Predictions of a model fitted to DFT for materials that may not exist (not calculations)

At the ML-r2SCAN with spin–orbit coupling level, Cu2CdGeSe4 (I-4) shows a conduction-band spin splitting of 0.1 meV.

According to ML-r2SCAN with spin–orbit coupling, ScSnO(PO4) (P-1) has a conduction-band spin splitting of 0.0 meV.

At the ML-r2SCAN with spin–orbit coupling level, RbGa3As4S9 (P2/m) shows a conduction-band spin splitting of 0.0 meV.

According to ML-r2SCAN with spin–orbit coupling, BaSnF6 (Fm-3m) has a conduction-band spin splitting of 0.0 meV.

At the ML-r2SCAN with spin–orbit coupling level, Rb2K3TlBr6 (C2/m) shows a conduction-band spin splitting of 0.0 meV.

At the ML-r2SCAN with spin–orbit coupling level, Ba2Si5N8 (Pmn2_1) shows a conduction-band spin splitting of 0.0 meV.

According to ML-r2SCAN with spin–orbit coupling, CsAgS6 (P-1) has a conduction-band spin splitting of 0.0 meV.

At the ML-r2SCAN with spin–orbit coupling level, SbSAt (I-43m) shows a conduction-band spin splitting of 15.7 meV.

According to ML-r2SCAN with spin–orbit coupling, Na7CaBC3N8 (P-1) has a conduction-band spin splitting of 0.0 meV.

According to ML-r2SCAN with spin–orbit coupling, Ag2LiScF6 (Fm-3m) has a conduction-band spin splitting of 0.0 meV.

At the ML-r2SCAN with spin–orbit coupling level, AlSbNCl5 (P-1) shows a conduction-band spin splitting of 0.0 meV.

According to ML-r2SCAN with spin–orbit coupling, BaW2SeO9 (P21) has a conduction-band spin splitting of 40.4 meV.